Machine-learning estimates for possibly hypothetical materials (not simulated directly)

NaP7 in I4_1/acd was studied in ML-r2SCAN+rVV10, where its mean κ_lat at 300 K with no phonon–isotope scattering (r2SCAN phonon BTE) equals 0.8 W m-1 K-1. Zn2Pt2W3MoS16 in Cmm2 was studied in ML-r2SCAN+rVV10, where its bulk modulus K equals 19 GPa. an In0.625Al0.375As0.625Sb0.375/Al0.9375In0.0625Sb heterostructure, (001) orientation, at the in-plane lattice constant of GaSb was studied in ML-HSE06+SOC (remark: this method failed a lab check), where its valence band discontinuity ΔE_v (positive if higher in the first layer) equals -0.1 eV. Within ML-r2SCAN meta-GGA, In3GaP4 in I-42m is found to have a high-frequency dielectric constant ε_∞ (r2SCAN) of 10.